Estimates, from a fitted model

Columns: ML-estimated Debye temperature [kelvin]; ML-estimated fusion temperature [kelvin]; ML-estimated thermal conductivity [W/(m K)]
MoCl₆ | 170 394 1.47
La3Ni2B2O3 | 350 1800 13.7
Ge2Rh2Yb | 270 1728 22.0
Sr₂CuTe₀.₇₈W₀.₂₂O₆ | 400 1745 2.46
Rb₀.₉₉K₀.₀₁Ta₅O₁₃ | 320 1884 2.38
TaGe₂Pd₂ | 240 1354 9.9
Ce₅CuNi₃ | 160 848 1.82
Ca₀.₁₅Ce₀.₈₅PPd₃ | 240 1491 3.16
GeRe₂Si₂ | 410 1899 14.2
Dy₃FeSi₃ | 340 1805 2.35
Lu₁₂Fe₂.₁Pb₂.₉ | 190 1555 1.14
Zr₃B₂Ir₅ | 350 2275 14.8
ErRu₄Sb₁₂ | 260 1400 2.28
BaFe₂Te₂O | 200 1387 1.52
NdPdGa | 210 1391 9.3
Hf₂Sc₅Sn₄ | 300 1882 10.4
LaNi | 170 1138 19.1
LaPt3Sb0.01P0.99 | 220 1753 11.2
TbAs2Pd2 | 250 1569 18.6
Ru7Si3 (P63mc) | 420 1986 9.0
Sr₅Mn₆Sn₉ | 220 1201 1.98
SrAl₀.₃₆GeGa₀.₆₄ | 280 1267 11.2
YP₂Pb | 250 1450 10.3
MgCoBi | 240 1048 11.0